| Crystal | Space group | Method | Result |
|---|---|---|---|
| Ga2Pu2TiS6 | C2/m, no. 12 | ML-r2SCAN+rVV10 | energy of formation -1.5 eV per atom |
| Na7Nb12O24(001) surface | P-1, no. 2 | ML-DFT-r2SCAN | work function 2.1 eV |